Output of a DFT surrogate for known or invented materials:

Q: What does ML-r²SCAN+rVV10 with HSE06 band edges give for O on Te's site in Au3NbTe4 (P-43m) (in the growth that favours it most) (remark: further charges may be stable)?
A: The formation energy with Fermi level in mid gap is 2.32 eV.